| crystal | space group | system | functional | remark | result |
|---|---|---|---|---|---|
| C(0001) (P6<sub>3</sub>/mmc)/AlN(11-20) (P6<sub>3</sub>mc) interface, lattice match 2 | - | - | ML-r²SCAN+rVV10 | this method failed a lab check | work of separation 0.4 J/m² |
| a-SiO<sub>2</sub>-La<sub>2</sub>O<sub>3</sub> (molar ratio 89.5:10.5) | - | - | ML-DFT (r2SCAN) | a learned potential made the glass | formation energy -3.1 eV/atom |
| Co(0001) contact to single-layer arsenene | - | - | ML-r²SCAN+rVV10 with HSE06 band edges | this method failed a lab check | n-type SBH 0.7 eV |
| Tl<sub>2</sub>CuNbS<sub>4</sub> | Fddd, no. 70 | - | ML-hybrid DFT (HSE06) | - | high-frequency dielectric constant 6.3 |
| La<sub>3</sub>Pd<sub>4</sub>Si<sub>4</sub> | Immm, no. 71 | - | ML-DFT (r2SCAN) | - | plasma frequency ω<sub>p</sub> 3.5 eV |
| Na<sub>2</sub>GaBO<sub>4</sub> | I-4, no. 82 | - | ML-GW (G₀W₀@r²SCAN) | - | estimated band gap E<sub>g</sub> 7.1 eV |
| amorphous Si51Sr42La7 oxynitride with 37% N | - | - | ML-DFT (r2SCAN) | a learned potential made the glass | estimated E<sub>g</sub> including tail states 2.9 eV |
| CH<sub>7</sub>N<sub>5</sub>O<sub>3</sub> | P-1, no. 2 | neutral oxygen vacancy, in the oxygen-rich limit | ML-DFT (r2SCAN) | - | E<sub>form</sub> 1.3 eV |